Estimates for ideal, clean interfaces

| crystal | theory | ideal work of separation [J/m^2] |
|---|---|---|
| K(111)/Cr2AlC(0001) stack | ML-predicted r2SCAN+rVV10 | 1.1 |